1. Zn2SnSiAs4 (space group I-4), Al on Si's site: ML-r2SCAN with HSE06 band edges (remark: further charges may be stable) ε(0/-) − E$_{v}$ 0.0 eV
2. film of hexagonal K$_{3}$Bi(10$\bar{1}$0) on post-perovskite CaPtO$_{3}$(010): ML-r2SCAN+rVV10 (remark: this method failed a lab check) interfacial work of separation 1.8 J/m2
3. tetragonal MnF$_{2}$(100) grown on cubic BAs(110): ML-r2SCAN+rVV10 with HSE06 band edges band offset VBM(MnF$_{2}$) − VBM(BAs) -2.5 eV
4. AlBiO3 (space group Pnma), Mg on Al's site, in the growth that favours it most: ML-r2SCAN with HSE06 band edges (remark: further charges may be stable) E$_{form}$ (E$_{F}$ at midgap) -0.4 eV
5. Ra$_{3}$Ni$_{2}$H$_{12}$ (10$\bar{1}$2) surface (space group P$\bar{3}$m1): ML-r2SCAN surface formation energy 0.4 J/m2
6. crystalline ZrRu on amorphous SiO2: ML-r2SCAN (remark: a learned potential made the glass; this method failed a lab check) WF_eff 3.7 eV
7. MgS$_{0.25}$Se$_{0.75}$/Al$_{0.25}$Ga$_{0.75}$As$_{0.375}$Sb$_{0.625}$, pseudomorphic on GaSb(001): ML-HSE06 + SOC (remark: this method failed a lab check) band offset VBM(MgS$_{0.25}$Se$_{0.75}$) − VBM(Al$_{0.25}$Ga$_{0.75}$As$_{0.375}$Sb$_{0.625}$) -2.1 eV
8. ordered MgGeAs$_{0.5}$P$_{1.5}$ (space group C2), interstitial H atom (H$_{\mathrm{i}}$): an ML model of the study of a defect (r2SCAN, against HSE06's band edges) (remark: further charges may be stable) energy of formation of the defect with the Fermi energy at the gap centre, in the growth limit that favours it 1.5 eV
9. Ga2Sn2O7 (space group C2/m): ML-r2SCAN high-frequency dielectric constant ε$_{∞}$ (r2SCAN) 3.8
10. BaNiAl$_{9}$ (space group P6$_{3}$/mmc): ML-r2SCAN ω$_{p}$ 4.2 eV
11. Mg3Ru on amorphous HfSiO4: ML-r2SCAN (remark: a learned potential made the glass; this method failed a lab check) WF_eff 3.7 eV
12. Ca5Y4MgGa3Rh (space group Cm), (001) surface: ML-RPBE sulfur adsorption energy calculated with the RPBE functional -3.0 eV
13. interface between Mo and 4H-SiC(0001): ML-r2SCAN areal energy density of the interface 1.9 J/m2
14. SrMgZrGe2O8 (space group P31m), O vacancy: ML-r2SCAN with HSE06 band edges (remark: further charges may be stable) ε(0/-) − E$_{v}$ 5.0 eV
15. LiMgCdGaO$_{4}$ (10$\bar{1}$) surface (space group Pc), from the bulk band edges: ML-HSE06 E$_{vac}$ − E$_{VBM}$ 7.1 eV
16. UV$_{2}$B$_{7}$Mo$_{16}$Ir$_{14}$ (space group P2$_{1}$/m): ML-r2SCAN+rVV10 formation energy per atom -0.4 eV per atom
17. Mo6Os7Ir2O3 (space group R-3m): ML-r2SCAN predicted electronic band gap 0.0 eV
18. CaLa$_{4}$Zn$_{2}$Ge$_{4}$Pd$_{4}$ (space group I4/mmm): ML-r2SCAN predicted electronic band gap 0.0 eV
19. Bi2Sn2O7 (space group P41212): ML-HSE06 electronic dielectric constant 4.9
20. β-Al$_{1.5}$In$_{0.5}$O$_{3}$/β-Al$_{1.25}$In$_{0.25}$Ga$_{0.5}$O$_{3}$, pseudomorphic on β-Ga$_{2}$O$_{3}$(001): an ML model of a dielectric-dependent hybrid + SOC (remark: this method failed a lab check) band offset CBM(β-Al$_{1.25}$In$_{0.25}$Ga$_{0.5}$O$_{3}$) − CBM(β-Al$_{1.5}$In$_{0.5}$O$_{3}$) -0.1 eV
21. KAg2PuCl6 (space group R-3), (10-17) surface: ML-r2SCAN+rVV10 surface formation energy 0.3 J/m2
22. Y$_{3}$Ag$_{2}$Zn (space group P4/mmm): ML-r2SCAN formation energy per atom -0.3 eV per atom
23. Ti$_{3}$Ni–a-SiO$_{2}$ interface: ML-r2SCAN (remark: a learned potential made the glass) unrelaxed work of separation 3.0 J/m2
24. Mg$_{3}$(BO$_{3}$)(OH)$_{3}$ (space group P6$_{3}$/m): ML-r2SCAN electronic dielectric constant 2.6
25. Cs2Au3 (space group Immm): ML-r2SCAN bulk resistivity at room temperature 26 uOhm cm
26. CdBeS$_{2}$ (space group I$\bar{4}$2d): ML-r2SCAN isotopically pure average lattice thermal conductivity at 300 K (r2SCAN, BTE) 9 W m⁻¹ K⁻¹
27. Co(0001)/zinc blende-structured BN(110): ML-r2SCAN+rVV10 with HSE06 band edges Schottky barrier to the conduction band 3.0 eV
28. ordered ZnGe$_{0.5}$Si$_{0.5}$P$_{2}$ (space group I$\bar{4}$), Ge-on-Si antisite (GeSi), in the growth that favours it most: ML-r2SCAN with HSE06 band edges (remark: further charges may be stable) E$_{form}$ (E$_{F}$ at midgap) 0.0 eV
29. amorphous S48Mg37Ti15 oxynitride with 31% N: ML-HSE06 (remark: a learned potential made the glass) predicted band gap (tail states included) 3.2 eV
30. monolayer HfS2 on PdBi2: ML-r2SCAN+rVV10 unrelaxed work of separation W$_{sep}$ 0.4 J/m2
31. In$_{0.375}$Ga$_{0.625}$P$_{0.125}$Sb$_{0.875}$/Al$_{0.625}$Ga$_{0.375}$As$_{0.25}$Sb$_{0.75}$, pseudomorphic on GaSb(001): ML-HSE06 + SOC (remark: this method failed a lab check) band offset CBM(Al$_{0.625}$Ga$_{0.375}$As$_{0.25}$Sb$_{0.75}$) − CBM(In$_{0.375}$Ga$_{0.625}$P$_{0.125}$Sb$_{0.875}$) 0.5 eV
32. Sc$_{2}$CoRu$_{2}$Te (space group P$\bar{3}$m1): ML-PBEsol predicted electronic band gap 0.0 eV